Estimates, from a fitted model

Each compound, then its ML-estimated average volume per atom [Å³/atom]
PbCoFe$_2$: 14.19
In$_{23}$K$_4$: 29.9
AgC$_5$Cl$_2$Al$_8$O$_2$: 14.05
Na$_3$P$_2$Bi$_{12}$Ni$_4$: 24.9
Pb5Mo2O7: 18.12
Ba$_3$SiCl$_2$: 36.3
Ta$_6$Ga$_4$Mn$_3$H$_{12}$O$_{30}$: 9.85
RbCdS6B3 (space group C2/c): 23.0